Task: estimate the ML-DFT-r2SCAN result for amorphous Au58N24P18 (remark: a learned potential made the glass).
Answer: formation energy per atom 0.00 eV/atom

Task: estimate the ML-r2SCAN with HSE06 band edges result for an Al substitutional on Zn in rhombohedral YZnPO [R$\bar{3}$m] (remark: further charges may be stable).
Answer: acceptor ionization energy (-1/0) 1.83 eV

Q: What does ML-DFT-r2SCAN give for monoclinic calcium magnesium nickel hydride (CaMg$_{3}$Ni$_{2}$H$_{8}$) [P2$_{1}$]?
A: The enthalpy of formation is -0.36 eV/atom.

Task: estimate the ML-DFT-r2SCAN result for triclinic HfGePt$_{4}$O$_{12}$ [P1].
Answer: K$_{0}$ 164 GPa